At the ML-r2SCAN+rVV10 level, ordered RaTe0.2Se0.8 (Immm, No. 71) shows a mean sound speed of 1.98 km/s.

According to ML-DFT (r2SCAN), a neutral P vacancy (VP) in cubic TiP2O7 (Pa-3, No. 205) (phosphorus-rich environment) has a change of net moment of 1.05 μB.

According to ML-r2SCAN shifted to the HSE06 gap, RbP3F8 (C2/m, No. 12) has a refractive index at long wavelengths of 1.550.

At the ML-DFT (r2SCAN) level, Rh6NbV4 (Cmmm, No. 65) shows a states at Fermi level with spin-orbit coupling of 0.69 per eV per atom.